Estimates, from a fitted model

# ML-estimated mean atomic volume [Å³ per atom]; ML-estimated Young modulus [GPa]
Zr4CdCu3O12 = 11.3 207
CaBe2As2O8 = 11.6 117
Mn2Al3Te3H3O14 = 11.9 92
Y2BaGd6Te4S9 = 27 73
Tm3B10Ir29Ge4 = 13.2 266
CaCrSn2As3O13 = 13.6 109
BaPtMg = 26 49.3
VGe2 = 14.9 252
Li2P0.3As0.7 = 15.7 69
Pr5Te3S6O7 = 20 76
Si4AsH10S2F3 = 14.9 14.0
CaIn4Te = 28 48.8
Cs2SnMg = 45 14.9
Rb3Na2LiTeO6 = 16.1 58
K7Nb2Cl14 = 29 19.5
HfBi = 25 116
monoclinic AgCr0.9Ga0.1F3 (C2/m, monoclinic) = 13.0 72
Rb6Y2Ti3Te9O30 = 16.9 69
ZrSe3O8 = 14.6 55
cubic LiEu2OI3N2 (Fd-3m, cubic) = 23 43.2
O3S6H8 = 13.7 14.3
C2/m Sr2GeIrO6 = 12.2 129
AuEu2O3 = 16.3 104
Nd2WSe2O10 = 14.0 93